Surrogate-model predictions

Formula, System, Theory, Result
β-Si3N4, nearest-neighbour configuration of Zr on the Si sublattice and one Nb atom in place of a host Si atom, ML-estimated HSE06, neutral complex dissociation energy 0.41 eV
silicon, Cu_i-O_i pair, ML-HSE06, defect-pair binding energy for Cu_i(0) + O_i(0) → Cu_i–O_i(0) 0.24 eV